Estimated by a model fitted to DFT

compound & system & theory & binding energy at E_F = mid-gap [eV] \\
\hline
4H-SiC & nearest-neighbor pair of Ge on the C site and a B_C substitution & estimated HSE06 & 0.03 \\